Estimates for ideal, clean interfaces

cubic ZrRh3(111) on top of CsCl-type HoRh(110) / ML-r2SCAN+rVV10 / ideal work of separation (W_sep): 3.58 J m-2
half-Heusler YPtSb(110) on top of orthorhombic PtO2(100) / ML-r2SCAN+rVV10 / ideal work of separation (W_sep): 3.64 J m-2
tetragonal NbPd3(101) on top of tetragonal Ta3B2(100) / ML-r2SCAN+rVV10 / ideal work of separation (W_sep): 5.45 J m-2
cubic Sr3SnO(100) on top of rhombohedral LaAlO3(01-12) / ML-r2SCAN+rVV10 (remark: this method failed a lab check: work of separation) / ideal work of separation (W_sep): 1.35 J m-2
cubic KMgF3(100) on top of cubic AlP(100) / ML-r2SCAN+rVV10 / ideal work of separation (W_sep): 0.99 J m-2
Be(0001) in contact with Pd2Si(10−11) (Fe2P structure) / ML-r2SCAN+rVV10 (remark: this method has passed no lab check, and failed one on pairs that react) / separation work: 2.56 J m-2
R-3m Sr2NBr(10-11) on P-3m1 Ho2O2Se(01-11) / ML-r2SCAN+rVV10 / ideal work of separation (W_sep): 0.8 J m-2
monoclinic Co2Al9(001) on top of trigonal CuScS2(11-20) / ML-r2SCAN+rVV10 (remark: this method failed a lab check: work of separation) / ideal work of separation (W_sep): 1.69 J m-2
Fm-3m ScS(100) on R-3c LaAlO3(01-12) / ML-r2SCAN+rVV10 (remark: this method failed a lab check: work of separation) / ideal work of separation (W_sep): 1.56 J m-2
hexagonal YSF(10-10) on top of tetragonal Bi2O2Te(103) / ML-r2SCAN+rVV10 / ideal work of separation (W_sep): 0.55 J m-2
cubic SrHg(111) on top of hexagonal AlB2(0001) / ML-r2SCAN+rVV10 / ideal work of separation (W_sep): 1.96 J m-2
P43212 Cu2S(101) on P4/nmm AgLaOS(001) / ML-r2SCAN+rVV10 / ideal work of separation (W_sep): 1.23 J m-2